SnAuLa3S7 (space group P63) was studied in ML-r2SCAN (remark: without LO-TO splitting), where its maximum zone-center phonon frequency (no LO-TO splitting) equals 383 cm⁻¹.
Mg2Sn2S5O24Se (space group P1) was studied in ML-r2SCANh (remark: without LO-TO splitting), where its maximum zone-center phonon frequency (no LO-TO splitting) equals 1341 cm⁻¹.